Estimates, from a fitted model

ML-estimated lattice thermal conductivity [W/m·K]:
GaBi₃SbTl₇ 0.487
Bi₂OsSe 1.83
tetragonal ZnNa₂GeS₄ (I4̄2m) 1.45
Al0.98Fe0.02Sb 23.0
Ce₃Sb₄Cu₃ 2.23
Na₂ZnGeTe₄ 0.54
cubic IrNiSb₆ (Im3̄) 3.36
TbSb₂Ir 2.94
Ag0.88InZn0.12Se2 0.426
Ce₀.₉₁Rh₀.₄Fe₃.₆Sb₁₁.₉₇ 1.43
AlCr0.09Ni2.91Sb 3.60
GeSb₄S₇ 1.03
BaAsHg 1.09
Ba₃Mn₂Cd₂Sb₆ 1.00
cubic Nb₀.₇₃₁Hf₀.₁₂₉CoSb (F4̄3m) 3.33
Na₂PbSe₃ 0.72
Cu₂HgInTe₄ 1.37
hexagonal SrNiAs (P6̄m2) 4.65
CdInAgMo₃ 3.89
Mg2GaAgTe4 1.77
cubic La₀.₈₉Fe₀.₂₈Ni₃.₇₂Sb₁₂.₀₂ (Im3̄) 1.80
SrZn2Bi2 (P-3m1) 1.77
InGaCu₀.₉₅Ag₀.₀₅S₃.₅ 4.61
La0.2125Nd0.6375Co4Sb12 1.87
Li₀.₁₅Cs₀.₈₅MnP 2.51
CdSiSb₂ 4.26
MgTi0.9Cr0.1Ni2Sb2 2.92
rhombohedral Au₄SnNb₁₀ (R3m) 4.45
Na₂Ga₂Sb₃ 0.98
Ga₅GeSb₂ 2.05
K₂AlP₂ 1.47
ZrCo0.95Ir0.05Sn 5.3